ML estimates for real and hypothetical materials (not simulated directly):

Q: What does ML-r2SCAN+rVV10 give for C2H12B2N2 [#14]?
A: The mean electron mass is 1.46 electron masses.

Task: estimate the ML-r2SCAN+U result for Br1 Ca2 Fe5 Ga1 O10 [#2].
Answer: mean electron mass 7.9 electron masses

Task: estimate the ML-r2SCAN meta-GGA result for the (110) surface of CsRbGeO3 [C2/m] (from the bulk band edges).
Answer: ionization potential 4.01 eV

Q: What does ML-r2SCAN+rVV10 with HSE06 band edges give for the Td-WTe2/monolayer Bi2Se3 junction (remark: this method failed a lab check)?
A: The electron barrier is -0.51 eV.

Task: estimate the ML-r2SCAN meta-GGA result for NaLa3RuO6 [R-3c].
Answer: predicted band gap 1.84 eV

Q: What does ML-r2SCAN meta-GGA give for a largely disordered CdSc/a-HfSiO4 stack (remark: a learned potential made the glass)?
A: The unrelaxed work of separation is 2.77 J/m².

Q: What does ML-RPBE give for the (101) surface of CsNaSe [P4/nmm]?
A: The adsorption energy of OH by RPBE is 0.77 eV.

Task: estimate the ML-HSE06 hybrid DFT result for a (001)-oriented Ca2 H6 Sr1 surface [#71] (from the bulk band edges).
Answer: ionization potential 4.23 eV